{"formula": "amorphous SiO2/HfO2 with an oxide layer of 50% Ca and 50% W", "xc": "ML-r2SCAN", "remark": "a learned potential made the glass; this method failed a lab check; the HfO2 is largely crystalline", "threshold shift [V]": -0.493}
{"formula": "a-SiO2/(Ti,Zr)O_x/a-HfO2 (Ti:Zr = 75:25 in the interlayer)", "xc": "ML-r2SCAN", "remark": "a learned potential made the glass; this method failed a lab check; the HfO2 is largely crystalline", "threshold shift [V]": -0.066}